Formula	Symmetry	Case	Theory	Remark	Result
F$_{11}$GaSb$_2$V	P2$_1$/m, No. 11	-	ML-r2SCAN+U	-	hole effective mass m$_h$* 37 m0
non-crystalline P$_{0.06}$Te$_{0.94}$	-	-	ML-r2SCAN with HSE06's shift	a learned potential made the glass; this method failed a lab check	predicted Tauc gap 0.45 eV
a-HfGeO<sub>x</sub> (Hf:Ge = 91:9)	-	-	ML-r2SCAN+rVV10	a learned potential made the glass	formation energy E$_f$ -3.55 eV atom⁻¹
W(110)/NbC(001) (rock salt type) stack	-	-	ML-r2SCAN+rVV10	this method failed a lab check	work of separation 3.98 J/m²
C$_2$Co$_8$LaO$_6$Y$_4$Zr$_3$	P$\bar{4}$m2, No. 115	-	ML-r²SCAN	-	predicted energy gap 0.00 eV
(211)-oriented alpha-chromium metal surface	-	-	ML-r²SCAN	-	surface formation energy 2.86 J/m²
NH<sub>6</sub>CuSe<sub>2</sub>O<sub>6</sub>Cl	Pnma, no. 62	-	ML-HSE06	-	predicted energy gap 3.98 eV
amorphous Al0.5Dy0.5O1.09P0.27 on GaN	-	-	ML-r2SCAN with hybrid band edges	a learned potential made the glass; this method failed a lab check; 4f levels left out	conduction band offset (CBO, barrier for electrons) 1.68 eV
BiCoS	P2$_1$3, No. 198	missing Co atom	ML-HSE06	further charges may be stable	(-1/0) charge transition level above the VBM 0.38 eV
K$_2$O$_6$TiU	Fm$\bar{3}$m, No. 225	-	ML-r²SCAN	-	shear modulus μ 85 GPa
IrPdRu	P4/nmm, No. 129	-	ML-r²SCAN	-	predicted energy gap 0.00 eV
NbCrN on top of 6H-SiC(0001)	-	-	ML-r²SCAN	-	interfacial energy 0.42 J/m²